Estimates from a network trained on simulations for real and hypothetical materials (not simulated directly).

Formula  Theory  Remark  Mass density ρm [g/cm^3]
amorphous Ga14In6Te80 (at.%)  ML-r²SCAN+rVV10  a learned potential made the glass  5.59
amorphous Al2O3-Bi2O3 (molar ratio 54:46)  ML-r²SCAN+rVV10  a learned potential made the glass  6.27
amorphous In21Ge13Te66 (at.%)  ML-r²SCAN+rVV10  a learned potential made the glass  5.66
amorphous W60Nb21La19 oxide  ML-r²SCAN+rVV10  a learned potential made the glass  5.43
amorphous Fe64Ni25Ca11  ML-r²SCAN  a learned potential made the glass  6.66
amorphous Si0.56Al0.44O0.93N0.57  ML-r²SCAN+rVV10  a learned potential made the glass  2.89
amorphous Si0.69Al0.31O1.56N0.19  ML-r²SCAN+rVV10  a learned potential made the glass  2.52
Co80Mg1P19 glass (at.%)  ML-r²SCAN  a learned potential made the glass  8.09
amorphous Mo66Ga34 oxide  ML-r²SCAN+rVV10  a learned potential made the glass  4.61
amorphous Sn4As45Sb6Te45 (at.%)  ML-r²SCAN+rVV10  a learned potential made the glass  5.47
amorphous HfO2–Y2O3–La2O3 (94.7 mol% HfO2, 2.6 mol% Y2O3, 2.6 mol% La2O3)  ML-r²SCAN+rVV10  a learned potential made the glass  9.13
amorphous Hf0.63Sr0.25B0.12O0.79N0.6  ML-r²SCAN+rVV10  a learned potential made the glass  7.60
amorphous In4Se72S24 (at.%)  ML-r²SCAN+rVV10  a learned potential made the glass  3.83
amorphous In2O3-SnO2-ZnO (molar ratio 47.1:50:2.9)  ML-r²SCAN+rVV10  a learned potential made the glass  6.77
amorphous SnO2–In2O3–SiO2–Ga2O3 (82.2 mol% SnO2, 5.9 mol% In2O3, 9.7 mol% SiO2, 2.2 mol% Ga2O3)  ML-r²SCAN+rVV10  a learned potential made the glass  6.21
amorphous Ta2O5–TiO2 (72.4 mol% Ta2O5, 27.6 mol% TiO2)  ML-r²SCAN+rVV10  a learned potential made the glass  7.07
amorphous SiO2–TiO2–B2O3–CaO (65.6 mol% SiO2, 18 mol% TiO2, 5.8 mol% B2O3, 10.6 mol% CaO)  ML-r²SCAN+rVV10  a learned potential made the glass  2.49
amorphous Fe68Si28Y4 oxide  ML-r²SCAN+rVV10  a learned potential made the glass  4.11
amorphous Nb2O5–In2O3 (85 mol% Nb2O5, 15 mol% In2O3)  ML-r²SCAN+rVV10  a learned potential made the glass  4.51
amorphous Sb29Te29Se42 (at.%)  ML-r²SCAN+rVV10  a learned potential made the glass  5.43
amorphous As50Se25B25  ML-r²SCAN+rVV10  a learned potential made the glass  4.28
amorphous Ni69Ti12Nb10P9  ML-r²SCAN  a learned potential made the glass  8.07
amorphous Si30Al29Ti23Ta18 oxide  ML-r²SCAN+rVV10  a learned potential made the glass  3.93
amorphous Ta2O5–SiO2–HfO2 (29.9 mol% Ta2O5, 39 mol% SiO2, 31.2 mol% HfO2)  ML-r²SCAN+rVV10  a learned potential made the glass  6.27